Output of a DFT surrogate for known or invented materials (not calculations)

Task: estimate the ML-r2SCAN+rVV10 shifted to the HSE06 gap result for MnGe2H8C4N14 [P21].
Answer: birefringence (λ = 589 nm) 0.223

Task: estimate the ML-r2SCAN+rVV10 shifted to the HSE06 gap result for copper diiodide [C2/m].
Answer: birefringence (λ = 589 nm) 1.46

Q: What does ML-r2SCAN+U shifted to the HSE06 gap give for Mo4O4(PO4)5 [Cc]?
A: The birefringence (λ = 589 nm) is 0.157.

Q: What does ML-r2SCAN+rVV10 shifted to the HSE06 gap give for RbSr3PuAgB2Se9 [R3]?
A: The birefringence (λ = 589 nm) is 0.29.

Task: estimate the ML-r2SCAN shifted to the HSE06 gap result for SrNa(SeO4)2 [P-1].
Answer: birefringence (λ = 589 nm) 0.107

Task: estimate the ML-r2SCAN+U shifted to the HSE06 gap result for RbV3(SeO4)2(OH)6 [R-3m].
Answer: birefringence (λ = 589 nm) 0.133

Q: What does ML-r2SCAN+rVV10 shifted to the HSE06 gap give for RaBrF [P4/nmm]?
A: The birefringence (λ = 589 nm) is 0.0123.

Q: What does ML-r2SCAN+rVV10 shifted to the HSE06 gap give for C10H14ClNiN5O5 [P-1]?
A: The birefringence (λ = 589 nm) is 0.35.